Surrogate-model predictions

At the ML-predicted HSE06 level, the barium–copper complex (Ba(Zr)–Cu(Zr)) in ordered Hf0.5Zr0.5O2 in Pc, no. 7 (an ordered alloy) (remark: shallow levels aren't counted) shows a trap depth E_c − E_t (0/-1) of 4.59 eV.

According to estimated HSE06, Sr on Si's site next to a vacancy of Si in 4H-SiC in P63mc has a binding energy of the complex ((Sr(Si)–V(Si))⁻¹ from Sr(Si)⁻¹ + V(Si)⁰, energy cost of separating the pair) of 2.23 eV.

According to surrogate HSE06, the fluorine–vacancy complex (F(O)–V(Cu)) in cuprite Cu2O has a binding energy of the complex ((F(O)–V(Cu))⁻¹ from F(O)⁰ + V(Cu)⁻¹, energy cost of separating the pair) of 0.65 eV.

According to ML-predicted HSE06, Nb on Al's site next to S on O's site in theta-Al2O3 in C2/m has a binding energy of the complex ((Nb(Al)–S(O))⁺² from Nb(Al)⁺² + S(O)⁰, energy cost of separating the pair) of 0.24 eV.

According to ML-predicted HSE06, the gallium–copper complex (Ga(Si)–Cu(i)) in zinc blende Si0.5Ge0.5 in F-43m, no. 216 (an ordered alloy) has a binding energy of the complex (neutral pair from neutral constituents, energy cost of separating the pair) of 1.55 eV.

At the surrogate HSE06 level, the titanium–copper complex (Ti(Ga)–Cu(i)) in alpha-GaN (remark: shallow levels aren't counted) shows a trap depth E_c − E_t (+1/0) of 0.41 eV.

At the surrogate HSE06 level, the vacancy–fluorine complex (V(O)–F(i)) in B1 MgO (remark: shallow levels aren't counted) shows a trap level E_t − E_v (0/-1) of 4.61 eV.

At the ML-predicted HSE06 level, the molybdenum–sulfur complex (Mo(Ge)–S(O)) in rutile GeO2 in P4_2/mnm, no. 136 shows a binding energy of the complex ((Mo(Ge)–S(O))⁺⁴ from Mo(Ge)⁺² + S(O)⁺², energy cost of separating the pair) of -0.93 eV.

At the ML-estimated HSE06 level, the lithium–phosphorus complex (Li(Si)–P(Si)) in α-quartz SiO2 in P3_221, no. 154 shows a binding energy of the complex ((Li(Si)–P(Si))⁻² from Li(Si)⁻³ + P(Si)⁺¹, energy cost of separating the pair) of 3.32 eV.

According to ML-predicted HSE06, the bromine–cadmium complex (Br(O)–Cd(Hf)) in Hf1 O2 in Pca2_1, no. 29 has a binding energy of the complex (E_F at midgap, energy cost of separating the pair) of 1.14 eV.

At the ML-predicted HSE06 level, the boron–germanium complex (B(Si)–Ge(Si)) in sinoite (Si2N2O) shows a binding energy of the complex (neutral pair from neutral constituents, energy cost of separating the pair) of 0.2 eV.

At the estimated r2SCAN level, bromine diffusing interstitially in zinc blende AlAs in F-43m, no. 216 (q=+3) shows a migration barrier of 1.78 eV.

According to estimated HSE06, a substitutional barium impurity at the zirconium site paired with an interstitial vanadium atom in m-ZrO2 has a binding energy of the complex ((Ba(Zr)–vanadium(i))⁻² from Ba(Zr)⁻² + vanadium(i)⁰, energy cost of separating the pair) of 0.41 eV.

According to surrogate HSE06, Fe migration by the interstitial mechanism in TiO2 in I41/amd (anatase, charge +1) has a migration barrier of 0.67 eV.

According to ML-r2SCAN, bromine diffusing interstitially in orthorhombic YF3 in Pnma, no. 62 (q=-1) has a migration barrier of 0.79 eV.

At the ML-predicted r2SCAN level, aluminum-vacancy-assisted migration of aluminum-site strontium in wurtzite AlN in P6_3mc, no. 186 (q=-4) shows a migration barrier of 2.92 eV.

According to estimated HSE06, the molybdenum–silicon complex (Mo(Ga)–Si(As)) in cubic GaAs (remark: shallow levels aren't counted) has a trap level E_t − E_v (0/-1) of 1.14 eV.

According to ML-estimated HSE06, the zirconium–zirconium complex (Zr(Sn)–Zr(Sn)) in romarchite (SnO) has a binding energy of the complex (E_F at the VBM, energy cost of separating the pair) of 0.08 eV.

According to ML-estimated HSE06, the lithium–iron complex (Li(Zn)–Fe(i)) in zinc blende ZnS in F-43m, no. 216 has a binding energy of the complex (neutral pair from neutral constituents, energy cost of separating the pair) of 2.97 eV.

At the ML-predicted HSE06 level, the titanium–beryllium complex (Ti(Zn)–Be(i)) in zincite (ZnO) (remark: shallow levels aren't counted) shows a trap depth E_c − E_t (+4/+3) of 0.91 eV.

According to ML-HSE06, the nitrogen–yttrium complex (N(Te)–Y(Zn)) in cubic ZnTe has a binding energy of the complex ((N(Te)–Y(Zn))⁰ from N(Te)⁻¹ + Y(Zn)⁺¹, energy cost of separating the pair) of 0.85 eV.

According to surrogate HSE06, the gallium–carbon complex (Ga(Ge)–C(i)) in Ge-I has a binding energy of the complex (E_F at midgap, energy cost of separating the pair) of 0.5 eV.

According to estimated HSE06, As on Mo's site next to a vacancy of Mo in 2H-MoS2 in P63/mmc has a binding energy of the complex (E_F at midgap, energy cost of separating the pair) of 0.55 eV.

At the surrogate HSE06 level, the iron–silicon complex (Fe(i)–Si(i)) in diamond cubic Si in Fd-3m, no. 227 shows a binding energy of the complex ((Fe(i)–Si(i))⁻¹ from Fe(i)⁰ + Si(i)⁻¹, energy cost of separating the pair) of 1.55 eV.